Machine-learning estimates, not calculations

According to estimated r²SCAN+rVV10, the ScPt$_3$(100)/ZnGeP$_2$(100) interface (remark: this method failed a lab check: work of separation) has a work of separation of 2.95 J/m². According to estimated r²SCAN+rVV10, the CeO$_2$(110)/AlNbO$_4$(20$\bar{1}$) interface has a work of separation of 0.6 J/m². According to estimated r²SCAN+rVV10, the Cu$_2$GeS$_3$(010)/KBr(110) interface has a work of separation of 0.29 J/m². According to estimated r²SCAN+rVV10, the TiPtSn(110)/Cs$_2$GeF$_6$(111) interface has a work of separation of 0.46 J/m². At the estimated r²SCAN+rVV10 level, P4/mmm TiAlN2(001) [rock salt (100)] on Im-3m Mo(100) shows a work of separation of 3.92 J/m². At the estimated r²SCAN+rVV10 level, the hexagonal C(0001)/trigonal SiO$_2$(10$\bar{1}$0) interface (remark: this method failed a lab check: work of separation) shows a work of separation of 0.35 J/m². According to estimated r²SCAN+rVV10, the IrGe(001)/B$_6$O(01$\bar{1}$2) interface (remark: this method failed a lab check: work of separation) has a work of separation of 3.03 J/m². At the estimated r²SCAN+rVV10 level, the LaInO$_3$(100)/Li$_2$Se(110) interface shows a work of separation of 1.27 J/m². At the estimated r²SCAN+rVV10 level, Cmc21 Si2N2O(110) on Pmc21 AlGaN2(010) [wurtzite (10-10)] shows a work of separation of 1.77 J/m². According to estimated r²SCAN+rVV10, the MoGe$_2$(101)/KI(100) interface (remark: this method failed a lab check: work of separation) has a work of separation of 0.56 J/m². According to estimated r²SCAN+rVV10, the TaN(10$\bar{1}$0) [P$\bar{6}$m2]/SrHBr(001) interface (remark: this method failed a lab check: work of separation) has a work of separation of 0.31 J/m². At the estimated r²SCAN+rVV10 level, Pb(111) deposited on N-terminated TaN(11$\bar{2}$1) (ε-TaN type) (remark: this method has passed no lab check, and failed one on pairs that react) shows a work of separation of 1.27 J/m². According to estimated r²SCAN+rVV10, the trigonal GeO$_2$(10$\bar{1}$1)/NaCl(110) interface has a work of separation of 0.69 J/m². At the estimated r²SCAN+rVV10 level, the WS$_2$(0001)/SrZn$_2$As$_2$(10$\bar{1}$1) interface shows a work of separation of 0.41 J/m². According to estimated r²SCAN+rVV10, P63/mmc Re(10-10) on P63/mmc AuSn(10-11) has a work of separation of 2.78 J/m². According to estimated r²SCAN+rVV10, the AlB$_2$(10$\bar{1}$1)/LaInO$_3$(001) interface (remark: this method failed a lab check: work of separation) has a work of separation of 2.23 J/m². At the estimated r²SCAN+rVV10 level, K2PtCl6(100) [Fm-3m] with a NbSi2(10-10) [P6222] overlayer (remark: this method failed a lab check: work of separation) shows a work of separation of 1.39 J/m². According to estimated r²SCAN+rVV10, the Hf$_3$Al$_3$C$_5$(0001)/MnAs(10$\bar{1}$1) interface has a work of separation of 2.45 J/m². According to estimated r²SCAN+rVV10, the Mo$_3$B$_2$(110)/CoSi$_2$(110) interface has a work of separation of 4.98 J/m². According to estimated r²SCAN+rVV10, the RbSmO$_2$(0001)/TbPO$_4$(100) interface has a work of separation of 0.54 J/m². According to estimated r²SCAN+rVV10, P42/mnm IrO2(110) on Pm-3n Mo3Ge(100) has a work of separation of 3.63 J/m². According to estimated r²SCAN+rVV10, the B$_{13}$C$_2$(0001)/tetragonal MoO$_2$(100) interface has a work of separation of 4 J/m². According to estimated r²SCAN+rVV10, the PdTe(10$\bar{1}$1)/RbHoS$_2$(0001) interface (remark: this method failed a lab check: work of separation) has a work of separation of 0.4 J/m². At the estimated r²SCAN+rVV10 level, F-43m NiMnSb(111) on Fd-3m ZrMo2(111) shows a work of separation of 4.04 J/m².